Compound & Symmetry & System & Theory & Result \\
\hline
ZnMn$_3$O$_7$ & R$\bar{3}$, no. 148 & evaluated at temperature T = 300 K & ML-r2SCAN+U & lattice thermal conductivity in 100 nm grains 11.9 W/(m K) \\
Cu$_2$Al$_2$Se$_3$Sn & C2, no. 5 & - & ML-r2SCAN+SOC & valence spin splitting 10.52 meV \\
V2Mo3 & P-1 & - & ML-r²SCAN & interband ε2 (0.5 eV) 77 \\
Sr$_3$ZnPtO$_6$ & R$\bar{3}$c, no. 167 & - & ML-r²SCAN & highest phonon frequency 653 cm-1 \\